* Ca8RhLa2 (No. 12): ML-DFT (r2SCAN) shear elastic modulus 10 GPa